MgPbO3 [P4mm] by ML-r²SCAN → estimated Eg (direct) 1.12 eV
S14H9IN2O2 [P2_1] by ML-HSE06 → estimated Eg (direct) 2.95 eV
Rb3NaCr4Pb4Cl24 [R-3m] by ML-HSE06 → estimated Eg (direct) 2.24 eV
CaCd2Te2S [Cmc2_1] by ML-HSE06 → estimated Eg (direct) 2.41 eV